Estimated by a model fitted to DFT

At the estimated HSE06 level, interstitial F next to a Li_i interstitial in theta-Al2O3 (C2/m) (remark: shallow levels aren't counted) shows an energy of the +1/0 transition above the valence band top of 0.84 eV.

At the ML-predicted HSE06 level, In on the C sublattice and O at an interstitial site side by side in 4H-SiC (P63mc) (remark: shallow levels aren't counted) shows a transition level for -1/-3 relative to the VBM of 2.94 eV.

At the surrogate HSE06 level, Zr on the Al sublattice paired with Ag on the Al sublattice at nearest-neighbour distance in wurtzite AlN shows a binding energy for Ag_Al(0) + Zr_Al(+1) → Ag_Al–Zr_Al(+1) of 0.3 eV.

According to ML-estimated HSE06, the nearest-neighbour configuration of a single Hf interstitial and the H_i defect in HfZrO4 (Pc) (an ordered alloy) (remark: shallow levels aren't counted) has an energy of the -1/-2 transition above the valence band top of 5.17 eV.

At the surrogate HSE06 level, the Be_Si-Mg_Si complex in α-quartz SiO2 shows a fixed-charge binding energy (q = -3) of -0.77 eV.

According to ML-predicted r2SCAN, Fe_int [+1] in ZrO2 (P21/c) (monoclinic) has a migration enthalpy of 2.72 eV.

At the estimated r2SCAN level, interstitial Ge with charge 0 in anatase TiO2 shows a migration energy of 1.04 eV.

According to surrogate HSE06, the K interstitial paired with a single Cu atom replacing Mg at nearest-neighbour distance in MgO (Fm-3m) has a binding energy of the pair in charge state +2 of -0.12 eV.

At the ML-estimated HSE06 level, P on Si's site next to Ta on Hf's site in hafnon, HfSiO4 shows an energy released by the reaction P_Si(-1) + Ta_Hf(-1) → P_Si–Ta_Hf(-2) of 0.71 eV.

According to estimated HSE06, Na on Hf's site next to interstitial vanadium (V, which isn't a vacancy) in HfO2 (Pca21) has a pair binding energy (Na<sub>Hf</sub><sup>-</sup> + vanadium<sub>i</sub><sup>3+</sup> → (Na<sub>Hf</sub>–vanadium<sub>i</sub>)<sup>2+</sup>, positive = bound) of 1.53 eV.

According to ML-estimated HSE06, the Se_O–V_O complex in the +2 charge state in La2O3 (hexagonal) has a migration barrier of 1.12 eV.

According to estimated HSE06, an interstitial Li atom immediately neighbouring a single Nb atom replacing Ge in hexagonal GeO2 has a binding energy at E_F = mid-gap of -0.58 eV.

According to estimated HSE06, the Mg-on-Y substitution and Cd on the Y sublattice on neighbouring sites in bixbyite Y2O3 (remark: shallow levels aren't counted) has a thermodynamic +1/0 level above the valence band of 0.78 eV.

According to surrogate r2SCAN, Si interstitial with charge 0 in CdTe (F-43m) (zinc-blende) has a diffusion barrier of 0.52 eV.

At the surrogate HSE06 level, a complex of Mg substituting for Ti and As substituting for Ti at nearest-neighbour separation in tetragonal SrTiO3 shows an energy gain upon As_Ti(+1) + Mg_Ti(-2) → As_Ti–Mg_Ti(-1) of 0.1 eV.

According to estimated r2SCAN, the O_Ge-V_Ge pair in charge state +1 in Ge (Fd-3m) (diamond-cubic) has an energy barrier for diffusion (excluding formation) of 1.41 eV.